Values estimated by a neural network for real and hypothetical materials (not simulated directly)

With ML-r2SCAN+rVV10, we obtain for monolayer SnO supported on Pd(110) a work of separation without relaxation of 2.58 J/m².
With ML-r2SCAN+rVV10, we obtain for monolayer MoSSe (Se side down) on IrO2(110) a work of separation without relaxation of 0.49 J/m².
With ML-r2SCAN+rVV10, we obtain for monolayer GaTe supported on Pd(100) a work of separation without relaxation of 1.57 J/m².
With ML-r2SCAN+rVV10, we obtain for monolayer PdSe2 on Cd(0001) a work of separation without relaxation of 0.52 J/m².